Compound; Space group; Case; Method; Remark; Result
K8 O7; Pmmm; -; ML-r²SCAN; -; estimated band gap 1.83 eV
C1 Ga2 In2 N3; P6̄m2; -; ML-r²SCAN; -; estimated band gap 0.00 eV
Ag2 F6 Pu1; Immm; Pu-site Al; ML-r2SCAN with HSE06 band edges; further charges may be stable; transition level above valence band (0/-1) 1.44 eV
indium phosphide/In₀.₇₅Ga₀.₂₅As₀.₆₂₅P₀.₃₇₅ heterojunction, pseudomorphic on InP(001); -; -; ML-HSE06 with spin–orbit coupling; this method failed a lab check; hole barrier from the first layer into the second -0.32 eV
zirconia covered by ZnTi; -; -; ML-r²SCAN; "a learned potential made the glass; this method failed a lab check"; effective work function 3.83 eV
Ge1 Pb1 S3; C2/m; -; ML-HSE06; -; estimated band gap 2.22 eV
Au4 N3; I4/mmm; -; ML-r²SCAN; -; plasma frequency 4.37 eV
Cu1 Sb4 Se8 Zn1; P6̄; -; ML-r²SCAN; without LO-TO splitting; highest zone-center phonon 229 cm-1
Hg4 S1 Se1 Te2; I4̄2m; -; ML-r2SCAN+rVV10; -; formation energy -0.16 eV/atom
Al1 Hg2 Na1 O4(011) surface; P1̄; -; ML-r²SCAN; -; ionization potential 5.98 eV
PbZr0.25Ge0.75O3/La0.5Y0.5ScO3 on PbSn0.75Ti0.25O3(001); -; -; an ML model of a dielectric-dependent hybrid with spin–orbit coupling; this method failed a lab check; hole barrier from the first layer into the second 0.72 eV
MnRhZr2Te2; Cm; -; ML-r2SCAN+rVV10; without LO-TO splitting; highest zone-center phonon 240 cm-1
As1 P1 Si1 Sr1; Cc; temperature: 300; ML-r2SCAN+rVV10; -; mean lattice thermal conductivity with one isotope of each element at 300 K by the Boltzmann equation in r2SCAN 1.61 W/(m K)
Ag2 Ba1 Mg1 Sc2; P3̄m1; -; ML-r²SCAN; -; formation energy -0.14 eV/atom
cubic FeNi₃(111)/tetragonal InGaSb₂(100) [zincblende (110)]; -; -; ML-r2SCAN+rVV10 with HSE06 band edges; this method failed a lab check; electron barrier -0.19 eV
Ca2 In2 O5; Ima2; -; ML-r2SCAN+U; -; bulk modulus 119 GPa